A fitted model's guesses:

ML-r2SCAN+rVV10 with HSE06 band edges run on cubic LaP(100)/cubic MnS(100) heterointerface finished: valence-band edge of LaP above that of MnS = 0.69 eV